ordered Ca₁.₅Sr₁.₅BiN (space group P4/ncc) | ML-r2SCAN+rVV10 | second-order elastic constant C11: 106 GPa
Ti₂PtCu intermetallic (space group Amm2) | ML-DFT (r2SCAN) | second-order elastic constant C11: 243 GPa
YPd₃In₂ intermetallic (space group P3̄m1) | ML-DFT (r2SCAN) | second-order elastic constant C11: 176 GPa
Ta₃Mn₂Ni₄Te₅O₈ (space group P4/mmm) | ML-DFT (r2SCAN) | second-order elastic constant C11: 176 GPa
CaDy2HfO6 (space group P1) | ML-DFT (r2SCAN) | second-order elastic constant C11: 262 GPa
In3Ga3Ge2 (space group P21/m) | ML-DFT (r2SCAN) | second-order elastic constant C11: 67 GPa
manganese iron copper germanide (MnFeCu₂Ge₂) (space group I4/mmm) | ML-DFT (r2SCAN) | second-order elastic constant C11: 187 GPa
Ag2AuZn (space group P42/m) | ML-DFT (r2SCAN) | second-order elastic constant C11: 142 GPa
copper(II) titanate (space group Im3̄) | ML-DFT (r2SCAN) | second-order elastic constant C11: 397 GPa
La2CoCu (space group P4/mmm) | ML-DFT (r2SCAN) | second-order elastic constant C11: 91 GPa
Mg₈InAl₂ intermetallic (space group Immm) | ML-DFT (r2SCAN) | second-order elastic constant C11: 73 GPa
calcium platinum zirconium oxide (Ca₂PtZrO₆) (space group P2₁/c) | ML-DFT (r2SCAN) | second-order elastic constant C11: 266 GPa
Hf5C4Cl2 (space group P-3m1) | ML-DFT (r2SCAN) | second-order elastic constant C11: 262 GPa
Zr₂MgPt intermetallic (space group P2₁/m) | ML-DFT (r2SCAN) | second-order elastic constant C11: 158 GPa
Sr3Ca3Cr2N8 (space group P-3m1) | ML-DFT (r2SCAN) | second-order elastic constant C11: 164 GPa
Ti3TaN (space group Pm-3m) | ML-DFT (r2SCAN) | second-order elastic constant C11: 308 GPa
MgRh2RuC (space group P4/mmm) | ML-DFT (r2SCAN) | second-order elastic constant C11: 422 GPa
NaNiF3 (space group P21) | ML-r2SCAN+U | second-order elastic constant C11: 125 GPa
K₂(H₆TeF₆)(SeF₄) (space group C2/c) | ML-DFT (r2SCAN) | second-order elastic constant C11: 30 GPa
Sr2MnMoO6 (space group P1) | ML-r2SCAN+U | second-order elastic constant C11: 234 GPa
MgZr₆In intermetallic (space group P4/mmm) | ML-DFT (r2SCAN) | second-order elastic constant C11: 138 GPa
hafnium titanium lanthanum nitride (HfTi₂LaN) (space group P4/mmm) | ML-DFT (r2SCAN) | second-order elastic constant C11: 184 GPa
Ba₃Sr₂Au₂ intermetallic (space group C2/m) | ML-DFT (r2SCAN) | second-order elastic constant C11: 26 GPa
Sr2ZrTiO6 (space group P21/c) | ML-DFT (r2SCAN) | second-order elastic constant C11: 287 GPa